Machine-learning estimates, not calculations

WSi-ended W₅Si₃(110) covered by TiAl(101); ML-predicted r2SCAN+rVV10 (remark: this method has passed no lab check, and failed one on pairs that react); work of separation 4.14 J/m^2
Sc₅Si₃(101̄0)/CaSnF₆(011̄2) interface; ML-predicted r2SCAN+rVV10 (remark: this method failed a lab check: work of separation); work of separation 4.18 J/m^2
Pm-3m TbMg(100) on Fddd Ag2SO4(011); ML-predicted r2SCAN+rVV10 (remark: this method failed a lab check: work of separation); work of separation 3.35 J/m^2
Ag₃Sn(001)/Ti₃Ge(110) interface; ML-predicted r2SCAN+rVV10; work of separation 2.3 J/m^2
Mo₃Ga(110)/MgMoN₂(0001) interface; ML-predicted r2SCAN+rVV10 (remark: this method failed a lab check: work of separation); work of separation 3.06 J/m^2
fcc Co(100)/Zr₃O(101̄1) interface; ML-predicted r2SCAN+rVV10; work of separation 3.77 J/m^2
TiIr₃(110)/NdAlO₃(101̄4) interface; ML-predicted r2SCAN+rVV10 (remark: this method failed a lab check: work of separation); work of separation 2.19 J/m^2
Pd₂Si(112̄1)/Dy(101̄0) interface; ML-predicted r2SCAN+rVV10; work of separation 3.15 J/m^2
Si₂CN₄(100)/RbAlF₄(001) interface; ML-predicted r2SCAN+rVV10; work of separation 0.15 J/m^2
P4/nmm SrTiN2(001) on P21/c ZnAs2(100); ML-predicted r2SCAN+rVV10; work of separation 0.63 J/m^2
P6/mmm LaCu2(0001) on I41/amd CaCrO4(100); ML-predicted r2SCAN+rVV10 (remark: this method failed a lab check: work of separation); work of separation 2.93 J/m^2
P63/mmc Mg(10-11) on P63/mmc AlTi4N3(0001); ML-predicted r2SCAN+rVV10; work of separation 2.77 J/m^2
Ti₂AlC(0001)/CaMg₂N₂(0001) interface; ML-predicted r2SCAN+rVV10 (remark: this method failed a lab check: work of separation); work of separation 1.32 J/m^2
Pm-3m NbIr3(111) on P-3m1 HfS2(0001); ML-predicted r2SCAN+rVV10 (remark: this method failed a lab check: work of separation); work of separation 1.33 J/m^2
Fm-3m NdTe(100) on Fm-3m KBr(100); ML-predicted r2SCAN+rVV10 (remark: this method failed a lab check: work of separation); work of separation 0.55 J/m^2
RbI(110)/B₂O₃(011̄1) interface; ML-predicted r2SCAN+rVV10; work of separation 0.25 J/m^2
ThSe₂(101)/CuInTe₂(110) interface; ML-predicted r2SCAN+rVV10; work of separation 0.53 J/m^2
P63/mmc Lu(0001) on P21/c Co2Al9(011); ML-predicted r2SCAN+rVV10; work of separation 3.32 J/m^2
TaSb₂(101̄)/Ir(110) interface; ML-predicted r2SCAN+rVV10; work of separation 3.4 J/m^2
Cmc21 MoP2(010) on Immm Nb3B4(001); ML-predicted r2SCAN+rVV10; work of separation 3.39 J/m^2
Ni₂B(110)/VN(100) interface; ML-predicted r2SCAN+rVV10; work of separation 2.78 J/m^2
Zr(101̄0)/ZnTe(110) interface; ML-predicted r2SCAN+rVV10 (remark: this method failed a lab check: work of separation); work of separation 2.09 J/m^2
Pm-3m ZrRu(110) on Fm-3m Mg2Si(110); ML-predicted r2SCAN+rVV10 (remark: this method failed a lab check: work of separation); work of separation 2.98 J/m^2
InTe(100)/MoP(101̄1) interface; ML-predicted r2SCAN+rVV10; work of separation 1.65 J/m^2